Estimated by a model fitted to DFT

* monoclinic InGaZnO4 in P2/m, zinc–nitrogen complex (Zn_Ga–N_i), ordered alloy structure: estimated HSE (remark: shallow levels aren't counted) (2+/1+) defect level above the top of the valence band 0.65 eV
* w-AlN, hafnium–tellurium complex (Hf_Al–Te_N): estimated HSE (remark: shallow levels aren't counted) (0/1-) defect level above the top of the valence band 5.38 eV
* h-BN in P6_3/mmc, arsenic–oxygen complex (As_N–O_N): ML-estimated HSE (remark: shallow levels aren't counted) (2+/1+) defect level above the top of the valence band 0.25 eV
* cubic BAs, chlorine–nitrogen complex (Cl_As–N_As): ML-estimated HSE (remark: shallow levels aren't counted) (1+/0) defect level above the top of the valence band 1.13 eV
* wurtzite GaN in P6_3mc, carbon–iron complex (C_i–Fe_i): surrogate HSE (remark: shallow levels aren't counted) (1+/0) defect level above the top of the valence band 2.33 eV
* 4H-SiC, scandium–nitrogen complex (Sc_Si–N_i): surrogate HSE (remark: shallow levels aren't counted) (1-/2-) defect level above the top of the valence band 2.47 eV
* beta-Si3N4, scandium–silicon complex (Sc_Si–Si_N): ML-HSE (remark: shallow levels aren't counted) (4+/3+) defect level above the top of the valence band 0.87 eV
* monoclinic HfO2 in P2_1/c, hydrogen–lithium complex (H_i–Li_i): ML-estimated HSE (remark: shallow levels aren't counted) (0/2-) defect level above the top of the valence band 5.69 eV
* zinc blende GaP in F-43m, arsenic–cadmium complex (As_P–Cd_Ga): estimated HSE (remark: shallow levels aren't counted) (0/1-) defect level above the top of the valence band 0.15 eV
* c-Si, carbon–niobium complex (C_Si–Nb_Si): estimated HSE (remark: shallow levels aren't counted) (0/1-) defect level above the top of the valence band 1.13 eV
* rhombohedral LaAlO3, calcium–fluorine complex (Ca_Al–F_O): ML-HSE (remark: shallow levels aren't counted) (2+/1+) defect level above the top of the valence band 0.34 eV
* rutile GeO2 in P4_2/mnm, arsenic–strontium complex (As_Ge–Sr_Ge): ML-predicted HSE (remark: shallow levels aren't counted) (0/1-) defect level above the top of the valence band 1.14 eV
* monoclinic ZrO2 in P21/c, Nb on Zr's site next to Re on Zr's site: estimated HSE (remark: shallow levels aren't counted) (1+/0) defect level above the top of the valence band 3.76 eV
* HfZrO4 in Pc, Al on Hf's site next to a vacancy of Hf, an ordered alloy: surrogate HSE (remark: shallow levels aren't counted) (3-/5-) defect level above the top of the valence band 2.2 eV
* alpha-quartz SiO2, phosphorus–beryllium complex (P_O–Be_i): surrogate HSE (remark: shallow levels aren't counted) (3+/2+) defect level above the top of the valence band 0.8 eV
* zinc blende InP in F-43m, sulfur–beryllium complex (S_P–Be_i): ML-HSE (remark: shallow levels aren't counted) (3+/1+) defect level above the top of the valence band 0.78 eV